Machine-learning estimates, not calculations

ML-r2SCAN+rVV10 run on Ti(0001) [P6_3/mmc]/Pt2Si(112) [I4/mmm] interface finished: work of separation = 4.6 J/m²